ML-r²SCAN gives tetragonal Rh2Bi (space group I4/mmm) an upper limit of the phonon spectrum of 198 1/cm.
ML-r2SCAN+rVV10 gives Tl2Pt3Sb2O12 (space group C2/m) an upper limit of the phonon spectrum of 738 1/cm.
ML-r2SCAN+rVV10 predicts that monoclinic Tl2PbCeSe4 (space group P2/m) has an upper limit of the phonon spectrum of 187 1/cm.
ML-r²SCAN gives monoclinic AgTi4S8 (space group Cm) an upper limit of the phonon spectrum of 415 1/cm.
ML-r2SCAN+U predicts that monoclinic FeAs2O6 (space group C2/m) has an upper limit of the phonon spectrum of 780 1/cm.
ML-r²SCAN gives orthorhombic Y21Sc14Ga2Ni28Au3 (space group Ibam) an upper limit of the phonon spectrum of 259 1/cm.
ML-r²SCAN predicts that orthorhombic BaZnSnO4 (space group Imma) has an upper limit of the phonon spectrum of 654 1/cm.
ML-r²SCAN predicts that rhombohedral Sr3HoRhO6 (space group R-3c) has an upper limit of the phonon spectrum of 598 1/cm.
ML-r²SCAN predicts that BaLaGa3S7 (space group P21) has an upper limit of the phonon spectrum of 428 1/cm.
ML-r²SCAN gives monoclinic Sc3GaO6 (space group P2_1) an upper limit of the phonon spectrum of 742 1/cm.
ML-r²SCAN gives monoclinic BaNi2SnF8 (space group P2/m) an upper limit of the phonon spectrum of 499 1/cm.
ML-r2SCAN+U gives cubic CdGa2O4 (space group Fd-3m) an upper limit of the phonon spectrum of 674 1/cm.
ML-r²SCAN gives cubic CrAg4TeO4 (space group P2_13) an upper limit of the phonon spectrum of 827 1/cm.
ML-r²SCAN predicts that K2PtSe2 (space group Immm) has an upper limit of the phonon spectrum of 233 1/cm.
ML-r²SCAN predicts that perovskite HoScO3 has an upper limit of the phonon spectrum of 704 1/cm.
ML-r2SCAN+U gives orthorhombic MnGa2IO8 (space group Cmmm) an upper limit of the phonon spectrum of 814 1/cm.
ML-r2SCAN+rVV10 gives rhombohedral Ag3SbS3 (space group R-3) an upper limit of the phonon spectrum of 299 1/cm.
ML-r²SCAN gives ScYAl2O6 (space group C2/c) an upper limit of the phonon spectrum of 906 1/cm.
ML-r²SCAN gives trigonal Sc2Y3N4 (space group P-3m1) an upper limit of the phonon spectrum of 555 1/cm.
ML-r²SCAN predicts that tetragonal SrMnIn3 (space group I-4m2) has an upper limit of the phonon spectrum of 188 1/cm.
ML-r²SCAN gives monoclinic AlMoW3 (space group C2/m) an upper limit of the phonon spectrum of 356 1/cm.
ML-r²SCAN predicts that orthorhombic SrPdZn4 (space group Pmma) has an upper limit of the phonon spectrum of 209 1/cm.
ML-r²SCAN gives cubic ZnCo2S4 (space group Fd-3m) an upper limit of the phonon spectrum of 418 1/cm.
ML-r²SCAN predicts that tetragonal Ag3Co4Al (space group I4/mmm) has an upper limit of the phonon spectrum of 312 1/cm.
ML-r²SCAN predicts that orthorhombic BeMgSnO4 (space group Imma) has an upper limit of the phonon spectrum of 878 1/cm.
ML-r2SCAN+U gives double perovskite Y2CoMnO6 an upper limit of the phonon spectrum of 663 1/cm.
ML-r2SCAN+rVV10 predicts that orthorhombic Sr10Hf3Zr2Te20 (space group Pbam) has an upper limit of the phonon spectrum of 212 1/cm.
ML-r²SCAN predicts that monoclinic AgAlSeS (space group Cc) has an upper limit of the phonon spectrum of 472 1/cm.
ML-r²SCAN gives SrCaTi4Cd2O12 (space group P21) an upper limit of the phonon spectrum of 836 1/cm.
ML-r2SCAN+rVV10 gives orthorhombic Cs2LiAlAs2 (space group Ibam) an upper limit of the phonon spectrum of 350 1/cm.
ML-r²SCAN gives MnCoGe (space group P3m1) an upper limit of the phonon spectrum of 295 1/cm.
ML-r2SCAN+U predicts that orthorhombic Co3(AlO3)2 (space group P2_12_12) has an upper limit of the phonon spectrum of 755 1/cm.